Estimated by a model fitted to DFT

Q: What does ML-r²SCAN+rVV10 give for the tetragonal MoO2 (001)/Na2Se (110) interface (remark: this method failed a lab check: work of separation)?
A: The work of separation is 0.96 J/m².

Task: estimate the ML-r²SCAN+rVV10 result for the Sr3SnO (110)/Sr2B2O5 (101) interface (remark: this method failed a lab check: work of separation).
Answer: work of separation 1.37 J/m²

Q: What does ML-r²SCAN+rVV10 give for the Nb5Se4 (110)/ScN (100) interface (remark: this method failed a lab check: work of separation)?
A: The work of separation is 0.99 J/m².

Q: What does ML-r²SCAN+rVV10 give for P-3m1 CaMg2As2(0001) on P4/nmm BaHCl(001)?
A: The work of separation is 0.29 J/m².

Q: What does ML-r²SCAN+rVV10 give for the Ni3Ge (110)/Bi4Si3O12 (100) interface (remark: this method failed a lab check: work of separation)?
A: The work of separation is 1.61 J/m².

Task: estimate the ML-r²SCAN+rVV10 result for the V2AlC (0001)/MgWO4 (110) interface (remark: this method failed a lab check: work of separation).
Answer: work of separation 2.25 J/m²

Task: estimate the ML-r²SCAN+rVV10 result for P-3m1 Ta2C(01-11) on Pm-3m Ba3SnO(110).
Answer: work of separation 1.37 J/m²

Task: estimate the ML-r²SCAN+rVV10 result for the CrB4 (001)/MgTe (10-10) interface (remark: this method failed a lab check: work of separation).
Answer: work of separation 1.14 J/m²